Surrogate-model predictions

ML-HSE06 run on zircon, ZrSiO4, O on Si's site next to W on Si's site finished: binding energy of the 0 complex = 1.05 eV
estimated HSE06 run on monoclinic HfO2, P in place of one O atom beside an In_Hf substitution finished: binding energy (positive if they attract) (In_Hf(-1) + P_O(+7) → In_Hf–P_O(+6)) = 2.07 eV
ML-estimated HSE06 run on silicon, Ag_Si-F_Si pair finished: binding energy when E_F lies at mid-gap = 2.78 eV
estimated HSE06 run on bixbyite Y2O3, N on O's site next to interstitial Be finished: binding energy (positive if they attract) (N_O(+3) + Be_i(+2) → N_O–Be_i(+5)) = -1.36 eV
ML-estimated HSE06 run on cubic GaP, N substituting for P with a single C atom replacing Ga as its nearest neighbour finished: binding energy (positive if they attract) (C_Ga(+1) + N_P(0) → C_Ga–N_P(+1)) = 0.14 eV
ML-HSE06 run on wurtzite GaN [P63mc], Cl at a N site paired with a Sn_Ga substitution finished: charge-neutral pair binding energy = 0.42 eV
surrogate HSE06 run on zinc-blende GaAs [F-43m], nearest-neighbor pair of W substituting for Ga and substitutional O on the As sublattice finished: binding energy with pair and constituents neutral = 1.43 eV
ML-estimated HSE06 run on HfZrO4 [Pc], Al occupying one Zr site adjacent to a single Ag atom replacing Hf, an ordered alloy (remark: shallow levels aren't counted) finished: transition level above valence band (-2/-4) = 2.05 eV
ML-HSE06 run on MgO, Se_O–V_O pair with charge 0, rock-salt finished: migration energy = 4.91 eV
ML-predicted r2SCAN run on bixbyite Sc2O3, Co interstitial carrying total charge +2 finished: migration barrier = 1.35 eV
ML-estimated HSE06 run on ZrO2, Zr-site Sn with an adjacent Zr vacancy carrying total charge -4, tetragonal finished: migration enthalpy = 3 eV
ML-estimated HSE06 run on alpha-Al2O3, fluorine on the oxygen site beside calcium at an aluminum site finished: energy lowering upon pairing, Ca_Al(-1) + F_O(+1) → Ca_Al–F_O(0) = 0.96 eV
ML-estimated HSE06 run on rhombohedral LaAlO3, C on O's site next to Ni on Al's site (remark: shallow levels aren't counted) finished: (-2/-3) level measured from the valence band maximum = 3.73 eV
ML-estimated r2SCAN run on Si2N2O [Cmc21], Au atom at an interstitial site carrying total charge 0, orthorhombic finished: rate-limiting migration barrier = 0.53 eV
ML-estimated HSE06 run on zinc-blende BAs, V_B defect as a nearest neighbour of substitutional Ti on the B site finished: binding energy at E_F = the valence band's top = 0.68 eV
ML-estimated HSE06 run on hexagonal La2O3 [P-3m1], Mg_La-Sc_La complex (remark: shallow levels aren't counted) finished: -1/-2 ionization level above the VBM = 5.14 eV